cubic KCl(110)/cubic SrF₂(111) heterostructure by ML-r2SCAN+rVV10 with HSE06 band edges => valence band step from SrF₂ to KCl 1.97 eV
Zr2TcCo (Fm-3m), (110) surface by ML-GGA-PBEsol => surface formation energy 2.26 J/m^2
Fe3OsO7 (P-1) by ML-r2SCAN+U => bulk modulus 198 GPa
1L-PtTe₂ contacted by Ru(101̄0) by ML-r2SCAN+rVV10 => unrelaxed interfacial cleavage energy 2.34 J/m^2
InAlMgK₄P₁₆ (Cmmm), Si-for-P substitution, in the growth that favours it most by ML-r2SCAN with HSE06 band edges (remark: further charges may be stable) => ΔHf (EF = E_VBM + Eg/2) 1.06 eV
BaCa2Bi2As6WO24 (R-3) by ML-r²SCAN => effective mass of holes 6.6 m_0
Sn₃Cr₇La₇Ba₃S₃₀ (P1) by ML-r2SCAN+U => effective mass of holes 4.3 m_0
non-crystalline Si₀.₀₉Sb₀.₁₄Te₀.₇₇ by ML-r²SCAN (remark: a learned potential made the glass) => low-frequency dielectric constant 31.1
BTaO₄ (C2/c), interstitial Ta, in the growth that favours it most by ML-r2SCAN with HSE06 band edges (remark: further charges may be stable) => ΔHf (EF = E_VBM + Eg/2) 0.18 eV
amorphous Sc1O1.29P0.14 on GaN by ML-r2SCAN with hybrid band edges (remark: a learned potential made the glass; this method failed a lab check) => conduction band offset (Sc₁O₁.₂₉P₀.₁₄ relative to GaN) 1.74 eV
ordered Hg₀.₄Mg₀.₄Zn₀.₂Te (I4̄m2) by ML-r²SCAN => ε∞ (r2SCAN) 7.92
amorphous Hf61C20Sc11Al8 oxide by ML-r2SCAN+rVV10 (remark: a learned potential made the glass) => modulus of elasticity 130 GPa